Approximate values from a learned model for possibly hypothetical materials:

KNaSe2O7 (P-1, No. 2), evaluated at temperature T = 300 K by ML-r2SCAN meta-GGA → isotopically pure lattice thermal conductivity 0.72 W/(m K)
(021)-oriented Zr9Nb2Al20Sn3B2 surface (Cmmm, No. 65) by ML-r2SCAN meta-GGA → work function 4.21 eV